{"formula": "As4CuGa2Si", "sg": "I-42m, No. 121", "xc": "ML-r2SCAN", "hole Frohlich coupling": 0.17}
{"formula": "In3S7SbZn", "sg": "P21, No. 4", "xc": "ML-r2SCAN", "hole Frohlich coupling": 2.6}
{"formula": "SrMgCl4", "sg": "I41/a", "xc": "ML-r2SCAN", "hole Frohlich coupling": 11}
{"formula": "S16SrZn15", "sg": "P3m1, No. 156", "xc": "ML-r2SCAN+rVV10 and r2SCAN", "hole Frohlich coupling": 1.5}
{"formula": "Al2Ba7O28Pt9", "sg": "R-3, No. 148", "xc": "ML-r2SCAN", "hole Frohlich coupling": 5}
{"formula": "AgCs2Se4Ta", "sg": "P-42m, No. 111", "xc": "ML-r2SCAN+rVV10 and r2SCAN", "hole Frohlich coupling": 3.0}
{"formula": "BaCeAsP", "sg": "F-43m", "xc": "ML-r2SCAN+rVV10 and r2SCAN", "hole Frohlich coupling": 0.8}
{"formula": "Ag2BeGeMoO9Sr2", "sg": "Cm, No. 8", "xc": "ML-r2SCAN", "hole Frohlich coupling": 5}